Rough figures, taken from calculations and perturbed at random

{"formula": "wurtzite gallium nitride", "sg": "P6₃mc, No. 186", "case": "defect pair of a Cd substitutional on Ga and F in an interstitial position", "xc": "approximate HSE06 hybrid DFT", "remark": "Cd_Ga–F_i(+1) can rearrange into a lower defect; Cd_Ga–F_i can rearrange into a lower defect", "charge-state transition level (0/+) referenced to the VBM [eV]": -0.05}
{"formula": "ordered Hf₀.₅Zr₀.₅O₂", "sg": "Pc, No. 7", "case": "defect pair of a F substitutional on O and a Sc substitutional on Hf, alloy in an ordered configuration", "xc": "approximate HSE06 hybrid DFT", "pairing energy (energy cost of separating the pair) for (F_O-Sc_Hf)²⁻ formed from F_O⁻ + Sc_Hf⁻ [eV]": 0.52}
{"formula": "rutile titanium dioxide", "case": "migration of the C_O–V_O pair, net charge 0", "xc": "approximate r2SCAN meta-GGA", "remark": "The test that the top is a first-order saddle didn't settle", "ΔEm for 3D migration [eV]": 0.93}
{"formula": "c-indium(III) oxide", "case": "defect pair of a Ti substitutional on In and a Zn substitutional on In", "xc": "approximate HSE06 hybrid DFT", "pairing energy (energy cost of separating the pair) for EF at midgap [eV]": 0.51}
{"formula": "rutile germania", "sg": "P4₂/mnm, No. 136", "case": "defect pair of an Al substitutional on Ge and a N substitutional on O", "xc": "approximate HSE06 hybrid DFT", "charge-state transition level (2-/-) referenced to the VBM [eV]": 2.61}
{"formula": "zinc-blende ZnS", "case": "Crᵢ diffusion, singly positive, unpaired electrons: 5", "xc": "approximate r2SCAN meta-GGA", "ΔEm for 3D migration [eV]": 0.51}
{"formula": "4H-silicon carbide", "sg": "P6₃mc, No. 186", "case": "defect pair of a F substitutional on C and a Sc substitutional on Si", "xc": "approximate HSE06 hybrid DFT", "charge-state transition level (0/+) referenced to the VBM [eV]": 1.45}
{"formula": "monoclinic hafnia", "case": "defect pair of a La substitutional on Hf and a Sn substitutional on Hf", "xc": "approximate HSE06 hybrid DFT", "pairing energy (energy cost of separating the pair) for (La_Hf-Sn_Hf)³⁻ formed from La_Hf⁻ + Sn_Hf²⁻ [eV]": -0.06}
{"formula": "monoclinic zirconium dioxide", "case": "oxygen–zirconium divacancy", "xc": "approximate HSE06 hybrid DFT", "remark": "the host may rearrange around v_O–v_Zr(+1); the host may rearrange around v_Zr(-1); v_Zr can rearrange into a lower defect", "pairing energy (energy cost of separating the pair) for (V_O-V_Zr)⁺ formed from V_O²⁺ + V_Zr⁻ [eV]": 1.94}
{"formula": "diamond cubic silicon", "case": "defect pair of As at a substitutional site and Sb at a substitutional site", "xc": "approximate HSE06 hybrid DFT", "pairing energy (energy cost of separating the pair) for EF at midgap [eV]": -0.72}
{"formula": "zircon-type ZrSiO₄", "case": "Naᵢ diffusion, singly positive", "xc": "approximate r2SCAN meta-GGA", "migration energy (Em) parallel to [0 0 1] [eV]": 0.21}
{"formula": "sapphire (aluminum oxide)", "case": "defect pair of a C substitutional on Al and an Y substitutional on Al", "xc": "approximate HSE06 hybrid DFT", "remark": "the host may rearrange around C_Al–Y_Al(+3)", "charge-state transition level (2+/3+) referenced to the VBM [eV]": 0.24}
{"formula": "low quartz (silica)", "case": "defect pair of a P substitutional on Si and a Sn substitutional on Si", "xc": "approximate HSE06 hybrid DFT", "charge-state transition level (0/+) referenced to the VBM [eV]": 5.04}
{"formula": "wurtzite ZnO", "sg": "P63mc", "case": "Al on Zn's site next to Cl on O's site", "xc": "approximate HSE06 hybrid DFT", "pairing energy (energy cost of separating the pair) for EF at midgap [eV]": -0.8}
{"formula": "garnet YAG", "case": "Snᵢ diffusion, doubly positive", "xc": "approximate HSE06 hybrid DFT", "ΔEm for 3D migration [eV]": 0.78}
{"formula": "germanium-I", "case": "defect pair of N at a substitutional site and Si at a substitutional site", "xc": "approximate HSE06 hybrid DFT", "charge-state transition level (-/0) under the CBM [eV]": 0.64}
{"formula": "wurtzite aluminum nitride", "case": "defect pair of a Hf substitutional on Al and a Ti substitutional on Al", "xc": "approximate HSE06 hybrid DFT", "charge-state transition level (-/0) referenced to the VBM [eV]": 5.35}
{"formula": "β-Ga2O3", "sg": "C2/m", "case": "Li on Ga's site", "xc": "approximate HSE06 hybrid DFT", "charge-state transition level (2-/-) under the CBM [eV]": 2.45}
{"formula": "cubic diamond (carbon)", "case": "defect pair of Al at a substitutional site and Al at a substitutional site", "xc": "approximate HSE06 hybrid DFT", "pairing energy (energy cost of separating the pair) for (Al_C-Al_C)⁺ formed from Al_C⁰ + Al_C⁺ [eV]": 3.08}
{"formula": "2H-molybdenum disulphide", "case": "sulfur divacancy", "xc": "approximate HSE06 hybrid DFT", "remark": "v_S–v_S(-3) has its parts in two layers", "charge-state transition level (3-/-) referenced to the VBM [eV]": 0.61}
{"formula": "2H-WSe2", "sg": "P63/mmc", "case": "Cl on Se's site next to Cl on Se's site", "xc": "approximate HSE06 hybrid DFT", "pairing energy (energy cost of separating the pair) for (Cl_Se-Cl_Se)⁰ formed from Cl_Se⁰ + Cl_Se⁰ [eV]": 0.12}
{"formula": "bromellite (beryllium oxide)", "case": "defect pair of a F substitutional on O and H in an interstitial position", "xc": "approximate HSE06 hybrid DFT", "pairing energy (energy cost of separating the pair) for (F_O-Hᵢ)²⁻ formed from F_O⁻ + Hᵢ⁻ [eV]": 0.57}
{"formula": "cubic yttria", "case": "defect pair of a F substitutional on O and H in an interstitial position", "xc": "approximate HSE06 hybrid DFT", "charge-state transition level (2-/-) referenced to the VBM [eV]": 6.05}
{"formula": "β-silicon nitride", "case": "defect pair of a Ge substitutional on Si and O in an interstitial position", "xc": "approximate HSE06 hybrid DFT", "remark": "the host may rearrange around Ge_Si–O_i(-2); the host may rearrange around O_i(-2)", "pairing energy (energy cost of separating the pair) for (Ge_Si-Oᵢ)²⁻ formed from Ge_Si⁰ + Oᵢ²⁻ [eV]": 0.04}
{"formula": "zinc-blende GaP", "sg": "F-43m", "case": "O on P's site next to Zn on Ga's site", "xc": "approximate HSE06 hybrid DFT", "pairing energy (energy cost of separating the pair) for (O_P-Zn_Ga)²⁻ formed from O_P⁻ + Zn_Ga⁻ [eV]": -0.01}
{"formula": "HfSiO₄ (hafnium silicate)", "sg": "I4₁/amd, No. 141", "case": "defect pair of a La substitutional on Hf and a P substitutional on Si", "xc": "approximate HSE06 hybrid DFT", "charge-state transition level (0/+) referenced to the VBM [eV]": 0.23}
{"formula": "c-boron nitride", "case": "defect pair of a Mg substitutional on B and H in an interstitial position", "xc": "approximate HSE06 hybrid DFT", "charge-state transition level (0/+) referenced to the VBM [eV]": 0.19}
{"formula": "ZB gallium arsenide", "case": "defect pair of an As-on-Ga antisite and a Sn substitutional on Ga", "xc": "approximate HSE06 hybrid DFT", "pairing energy (energy cost of separating the pair) for neutral defects [eV]": 0.11}
{"formula": "rutile tin dioxide", "sg": "P4₂/mnm, No. 136", "case": "defect pair of a Sb substitutional on Sn and a Zn substitutional on Sn", "xc": "approximate HSE06 hybrid DFT", "pairing energy (energy cost of separating the pair) for (Sb_Sn-Zn_Sn)⁰ formed from Sb_Sn⁺ + Zn_Sn⁻ [eV]": 0.42}